Estimates from a network trained on simulations (not simulated directly)

Task: estimate the ML-r2SCAN meta-GGA result for B₆Mg₅S₆Si₂ in #2.
Answer: DOS-weighted average phonon frequency ω_av 379 1/cm

Q: What does ML-r2SCAN meta-GGA give for Cu₁₅Er₇Hf₂O₃₃ in #15?
A: The DOS-weighted average phonon frequency ω_av is 342 1/cm.

Task: estimate the ML-r2SCAN meta-GGA result for AlCaLiMg₂N₄Sr in #11.
Answer: DOS-weighted average phonon frequency ω_av 370 1/cm

Q: What does ML-r2SCAN meta-GGA give for MgOS in #64?
A: The DOS-weighted average phonon frequency ω_av is 325 1/cm.

Q: What does ML-r2SCAN+rVV10 give for BaAgScTe2Se in Cmcm?
A: The DOS-weighted average phonon frequency ω_av is 109 1/cm.

Task: estimate the ML-r2SCAN+rVV10 result for ordered SrTe₀.₂Se₀.₈ in #156.
Answer: DOS-weighted average phonon frequency ω_av 112 1/cm

Q: What does ML-r2SCAN+U give for Ca₂Hf₂O₉SrTi in #14?
A: The DOS-weighted average phonon frequency ω_av is 319 1/cm.

Q: What does ML-r2SCAN+U give for MoNi₂O₅Pd₂Sn₂ in #51?
A: The DOS-weighted average phonon frequency ω_av is 276 1/cm.